Estimates for ideal, clean interfaces

With ML-estimated r2SCAN+rVV10, we obtain for V₃B₄(001) covered by Cu₃Sn(021) a work of separation of 3.44 J/m².

With ML-estimated r2SCAN+rVV10, we obtain for Fm-3m PtIn2(111) on Im-3m Mo(110) a work of separation of 2.68 J/m².

With ML-estimated r2SCAN+rVV10, we obtain for I4/mmm VNi3(001) on P63/mmc TiSe(10-10) a work of separation of 3.05 J/m².

With ML-estimated r2SCAN+rVV10, we obtain for SnTe(100) covered by Ca₄P₂O(001) a work of separation of 1.03 J/m².

With ML-estimated r2SCAN+rVV10, we obtain for I-42m V3S(100) on F-43m AlSb(110) (remark: this method failed a lab check: work of separation) a work of separation of 1.8 J/m².

With ML-estimated r2SCAN+rVV10, we obtain for Cmcm TaB(001) on Fdd2 Y3Ge5(010) a work of separation of 2.69 J/m².

Calculations on rhombohedral GeTe(11-20) covered by Ba₂ZnO₃(010) with ML-estimated r2SCAN+rVV10 yield a work of separation of 0.51 J/m².

Calculations on TiIr₃(110) covered by NbSi₂(10-10) with ML-estimated r2SCAN+rVV10 yield a work of separation of 5.85 J/m².

With ML-estimated r2SCAN+rVV10, we obtain for Mg₂PN₃(100) covered by Ti₂O(10-10) (remark: this method failed a lab check: work of separation) a work of separation of 2.05 J/m².

With ML-estimated r2SCAN+rVV10, we obtain for Co₂Si(001) covered by HfSi₂(001) a work of separation of 3.77 J/m².

With ML-estimated r2SCAN+rVV10, we obtain for Fm-3m LuS(100) on I4/mmm Hf3Te2(001) a work of separation of 0.82 J/m².

Calculations on P21/m TaSe3(10-1) on I41/amd WB(001) with ML-estimated r2SCAN+rVV10 yield a work of separation of 0.54 J/m².

Calculations on Fd-3m YNi2(110) on Fm-3m Pt(110) with ML-estimated r2SCAN+rVV10 yield a work of separation of 5.07 J/m².

Calculations on the Co(0001)/ZrN(001) interface with ML-estimated r2SCAN+rVV10 (remark: this method has passed no lab check, and failed one on pairs that react) yield a work of separation of 2.91 J/m².

Calculations on YTaO₄(001) covered by AgCoO₂(0001) with ML-estimated r2SCAN+rVV10 yield a work of separation of 1.05 J/m².

With ML-estimated r2SCAN+rVV10, we obtain for Fm-3m TiC(100) on Pnma MoGe2(001) a work of separation of 2.92 J/m².